Neural-network predictions:

ML-r2SCAN+rVV10 run on Li2Mg12LuAlO16 in Pmmm, (001) surface finished: surface formation energy = 1.13 J/m2
ML-DFT (r2SCAN) run on Cs2AuF6 in P4_2/mnm, #136 finished: formation energy = -2.06 eV atom⁻¹
ML-r2SCAN+rVV10 with HSE06 band edges run on Ba3MgAg6S7 in P6422, interstitial S, in the growth that favours it most (remark: further charges may be stable) finished: formation energy with the Fermi level at midgap = 0.94 eV
ML-DFT (r2SCAN) run on Ca2Si2PtO8 in C2/m, #12 finished: electronic part of the relative permittivity at the r²SCAN level = 3.58
ML-r2SCAN+U run on K2Co3F8(100) surface in C2/m, #12 finished: ionization energy = 3.60 eV
ML-DFT (r2SCAN) run on KGd2CuS4 in Cmcm, #63 (remark: without LO-TO splitting) finished: maximum zone-center phonon frequency (no LO-TO splitting) = 326 cm-1
ML-DFT (r2SCAN) run on Pt2P(310) surface in P4_2/mnm, #136 finished: vacuum work function = 5.24 eV
ML-hybrid DFT (HSE06) run on ordered Hf0.5Ti0.5O2 in I4_1/a, #88, H at an interstitial site (remark: further charges may be stable) finished: (0/+) charge transition level above the VBM = 3.80 eV
ML-DFT (r2SCAN) run on GaAsSe in Pnma finished: me* = 0.29 m_e
ML-r2SCAN+rVV10 run on CdHBr(01-18) surface in R-3m, #166 finished: ionization energy = 6.58 eV
ML-r2SCAN+rVV10 with HSE06 band edges run on F-43m ScNiSb (110) with a P2_1/m In6S7 (100) overlayer finished: valence band offset of In6S7 with respect to ScNiSb = -0.39 eV
ML-DFT (r2SCAN) run on TaNbO5(001) surface in P2_1/c, #14, from the bulk band edges finished: ionization energy = 8.92 eV
ML-r2SCAN with HSE06's shift run on amorphous Si63Pb37 oxide (remark: a learned potential made the glass; this method failed a lab check) finished: predicted optical band gap Eg from the Tauc plot = 4.28 eV
ML-DFT (r2SCAN) run on dialuminum monoxide (Al2O) in P-3m1, #164, (0001) facet finished: surface formation energy = 0.56 J/m2
ML-r2SCAN+rVV10 run on Ga (010)/monolayer SnO finished: ideal work of separation (unrelaxed) = 0.96 J/m2
ML-DFT (r2SCAN) run on C2SnO6 in Amm2, #38 finished: me* = 0.75 m_e
ML-DFT (PBEsol) run on TiVMnC in Pmm2, neutral C vacancy, C-rich finished: energy of formation = 2.38 eV
ML-r2SCAN+rVV10 with HSE06 band edges run on Re (0001) in contact with SnO (001) finished: Schottky barrier height for electrons = -0.17 eV
ML-r2SCAN+rVV10 run on Mg6SeS5 in C2/m, #12 finished: hole eff. mass = 1.01 m_e
ML-DFT (r2SCAN) run on SrNiO2 in R-3m, #166 finished: shear modulus G = 63 GPa
ML-r2SCAN+rVV10 run on glassy Hf-B-Ge-O-N (cation ratio Hf:B:Ge = 45:34:21, N/(N+O) = 0.5) (remark: a learned potential made the glass) finished: volumetric mass density = 6.76 g/cc
ML-r2SCAN+rVV10 run on Cr2SbAsSe6 in P-1, #2 finished: shear modulus G = 21.7 GPa
ML-DFT (r2SCAN) run on crystalline HfScN2/HfSiO4 interface, interfacial oxygen 7 nm⁻² (remark: a learned potential made the glass; this method failed a lab check) finished: metal gate effective work function = 4.40 eV
ML-DFT (r2SCAN) run on rubidium bisulfide (RbSH) in P-1, #2 finished: electronic part of the relative permittivity at the r²SCAN level = 2.77